Calculated results with some random noise added

crystal	space group	case	functional	remark	result
sinoite (Si2N2O)	-	fluorine–vacancy complex (FO–VN)	approximate HSE	F_O–v_N(0) can rearrange into a lower defect; F_O–v_N can rearrange into a lower defect; v_N(0) can rearrange into a lower defect; v_N can rearrange into a lower defect	Eb (Fermi energy at mid-gap, isolated defects minus complex) 1.69 eV
4H-SiC	-	carbon–carbon complex (C_{i}–C_{i})	approximate HSE	-	charge-state transition level (0/+1) referenced to the VBM 0.74 eV
wurtzite ZnO	-	chlorine–nitrogen complex (ClO–NO)	approximate HSE	-	Eb ((Cl_{O}–N_{O})^{•} from Cl_{O}^{•} + N_{O}^{×}, isolated defects minus complex) 0.35 eV
monoclinic ZrO2	-	yttrium–yttrium complex (YZr–YZr)	approximate HSE	the host may rearrange around Y_Zr–Y_Zr(+2); the host may rearrange around Y_Zr–Y_Zr(+1)	charge-state transition level (+1/+2) referenced to the VBM 0.34 eV
ordered Hf0.5Zr0.5O2	Pc	lanthanum–magnesium complex (LaHf–MgHf), ordered alloy	approximate HSE	-	charge-state transition level (-3/-1) referenced to the VBM 1.05 eV
cubic Sc2O3	-	zirconium–zirconium complex (ZrSc–ZrSc)	approximate HSE	-	Eb ((Zr_{Sc}–Zr_{Sc})′ from Zr_{Sc}′ + Zr_{Sc}^{×}, isolated defects minus complex) 0.55 eV
wurtzite GaN	-	arsenic interstitial migration, q = +3	approximate r²SCAN	-	migration energy in the (0 0 1) plane 1.16 eV
bixbyite In2O3	Ia-3	nitrogen–zirconium complex (NO–ZrIn)	approximate HSE	-	Eb (neutral defects, isolated defects minus complex) 1.64 eV
diamond cubic Si	-	indium–indium complex (InSi–InSi)	approximate HSE	-	Eb ((In_{Si}–In_{Si})′ from In_{Si}′ + In_{Si}^{×}, isolated defects minus complex) 0.28 eV
h-BN	P63/mmc	silicon–vacancy complex (SiB–VB)	approximate HSE	Si_B–v_B(+1) has rearranged away from the named sites	charge-state transition level (0/+1) referenced to the VBM 2.56 eV
ferroelectric orthorhombic HfO2	-	zirconium–hydrogen complex (Zr_{Hf}–H_{i})	approximate HSE	-	charge-state transition level (-1/+1) under the CBM 1.91 eV
α-CaF2	-	vacancy–vacancy complex (VCa–VCa)	approximate HSE	v_Ca–v_Ca(-4) may not be converged	Eb (Fermi energy at the conduction band edge, isolated defects minus complex) -1.97 eV
periclase (MgO)	-	vacancy–hydrogen complex (V_{Mg}–H_{i})	approximate HSE	-	Eb ((V_{Mg}–H_{i})′ from V_{Mg}′′ + H_{i}^{•}, isolated defects minus complex) 2.5 eV
quartz (SiO2)	P3221	carbon–magnesium complex (CSi–MgSi)	approximate HSE	C_Si–Mg_Si can rearrange into a lower defect; some electrons of C_Si(-2) may be the host's own; the host may rearrange around C_Si(-2)	Eb (Fermi energy at the conduction band edge, isolated defects minus complex) 0.35 eV
rutile TiO2	P42/mnm	fluorine incorporated on the oxygen sublattice (FO)	approximate HSE	sensitive to the host's soft mode	charge-state transition level (0/+1) under the CBM 0.05 eV
Al2O3	R-3c	Cl migration by the vacancy mechanism, corundum, on O's site, paired with a vacancy of O, charge +3	approximate r²SCAN	-	3D migration barrier 2.25 eV